Machine-learning estimates for possibly hypothetical materials (not calculations):

ML-r2SCAN meta-GGA predicts that Ir alloyed with Ba (T = 800 K) has a ΔG_seg at grain boundaries of -2.65 eV. ML-r2SCAN meta-GGA gives Zn in Ni at 850 K a ΔG_seg at grain boundaries of -0.17 eV.